Rough figures, taken from calculations and perturbed at random

HfZrO4 [Pc], W_Hf-Y_Hf complex, an ordered alloy by approximate HSE06 => 0/-1 ionization level above the VBM 3.56 eV
cubic Y2O3 [Ia-3], F on O's site next to a vacancy of O by approximate HSE06 => E(+1/0) − E_VBM 4.8 eV
InGaZnO4 [P2/m], Li_Zn-V_Ga complex, an ordered alloy by approximate HSE06 (remark: the host may rearrange around Li_Zn–v_Ga(-1); Li_Zn–v_Ga(-3) can rearrange into a lower defect; Li_Zn–v_Ga can rearrange into a lower defect) => transition level for -1/-3 relative to the VBM 1.81 eV
4H-SiC [P63mc], Mg_Si substitution next to a C atom at an interstitial site by approximate HSE06 (remark: Mg_Si–C_i can rearrange into a lower defect) => E(-1/-2) − E_VBM 2.23 eV